Rough figures, taken from calculations and perturbed at random

4H-SiC in P63mc, Al at a Si site next to a Sc atom occupying a Si site / approximate HSE06 / equilibrium binding energy at the conduction band's bottom -0.84 eV